Machine-learning estimates, not calculations

Formula  Theory  Remark  Work of separation per unit area [J m⁻²]
pentaniobium trisilicide (100) [I4/mcm] on top of Mo$_{3}$Te$_{4}$ (10$\bar{1}$1) [R$\bar{3}$]  ML-predicted r²SCAN+rVV10  -  2
LaZn$_{5}$ (0001) [P6/mmm] on top of TmTl (110) [Pm$\bar{3}$m]  ML-predicted r²SCAN+rVV10  -  2.2
ScAlN$_{2}$ (100) [Pmc2$_{1}$] [wurtzite (11-20)] on top of potassium arsenide (0001) [P6$_{3}$/mmc]  ML-predicted r²SCAN+rVV10  -  0.9
P6/mmm MgB2(10-11) on Fm-3m ZrN(100)  ML-predicted r²SCAN+rVV10  -  1.7
copper diselenide (010) [Pnnm] on top of AgScO$_{2}$ (0001) [R$\bar{3}$m]  ML-predicted r²SCAN+rVV10  this method failed a lab check: work of separation  1
Mo$_{2}$GaC (0001) [P6$_{3}$/mmc] on top of discandium carbide (0001) [P$\bar{3}$m1]  ML-predicted r²SCAN+rVV10  -  3.7
aluminum (110) [Fm$\bar{3}$m] on top of ScAl$_{3}$N$_{4}$ (010) [Cm] [wurtzite (11-20)]  ML-predicted r²SCAN+rVV10  this method failed a lab check: work of separation  1.7
P63/mmc Ti3SiC2(0001) on I41md NbAs(101)  ML-predicted r²SCAN+rVV10  -  3.7
Pm-3m TiRu(100) on I4/mcm Hf2Ge(101)  ML-predicted r²SCAN+rVV10  -  4.2
magnesium germanide (110) [Fm$\bar{3}$m] on top of magnesium silicide (110) [Fm$\bar{3}$m]  ML-predicted r²SCAN+rVV10  -  2
niobium diarsenide (20$\bar{1}$) [C2/m] on top of Ag$_{2}$BaS$_{2}$ (10$\bar{1}$1) [P$\bar{3}$m1]  ML-predicted r²SCAN+rVV10  this method failed a lab check: work of separation  0.9
indium monotelluride (100) [Fm$\bar{3}$m] on top of Ca$_{3}$SnO (100) [Pm$\bar{3}$m]  ML-predicted r²SCAN+rVV10  this method failed a lab check: work of separation  0.8
Sr$_{2}$Sn (101) [Pnma] on top of SrZnF$_{4}$ (101) [I4$_{1}$/a]  ML-predicted r²SCAN+rVV10  -  2.1
P-3m1 TiSe2(0001) on Pmmn Cu3Sn(100)  ML-predicted r²SCAN+rVV10  -  0.7
Ba$_{2}$ZrS$_{4}$ (001) [I4/mmm] on top of rubidium hexachlorotellurate (100) [Fm$\bar{3}$m]  ML-predicted r²SCAN+rVV10  -  0.3
zirconium monogermanide (001) [Pnma] on top of Pt$_{3}$Ge$_{2}$ (100) [Pnma]  ML-predicted r²SCAN+rVV10  -  3.2